Surrogate-model predictions

1. monoclinic HfO2 (P21/c), Ba on Hf's site next to Na on Hf's site: ML-HSE06 energy released by the reaction Ba_Hf(0) + Na_Hf(0) → Ba_Hf–Na_Hf(0) 1.99 eV